Values estimated by a neural network (not simulated directly).

GaHoO₃ (#74) / ML-r²SCAN / static εr: 26
glassy Hf–Sn–O (19.7 at.% Hf, 13.7 at.% Sn and 66.7 at.% O) / ML-r2SCAN+rVV10 (remark: a learned potential made the glass) / modulus of elasticity in tension: 139 GPa
GeY₄Te₇ (#164), vacancy-mediated Ge self-diffusion, ion charge: 2, path: the easiest / ML-r2SCAN+rVV10 on a learned potential's paths / activation barrier for hopping: 1.4 eV
C2/c SrGeO3(10-1) on R-3m Sb2Te3(0001) / ML-r2SCAN+rVV10 with HSE06 band edges / valence band discontinuity ΔEv (positive if higher in SrGeO₃): -3.4 eV
YTmO₃ (#5), Au_O defect / ML-DD-RSH-CAM (remark: further charges may be stable; 4f levels left out) / (−1/0) CTL above the VBM: 4.9 eV
Tm₂LiNaK₂F₁₀ (#14) / ML-HSE / electronic dielectric constant: 2.0
AlNi₆Nb (#194) / ML-r²SCAN / bulk modulus B: 219 GPa
GdAs (Fm-3m) / ML-GGA-PBEsol / electron-phonon resistivity at 300 K: 33 μΩ·cm